ML-r²SCAN predicts that Au2Hg4Ti2Zr13Mg (P-62m, #189) has an interband ε2 (1.5 eV) of 31.4.

ML-r²SCAN gives SnVSi2O8 (P2_1/m, #11) a lead of parallel spins over the best other order of -3 meV per magnetic atom.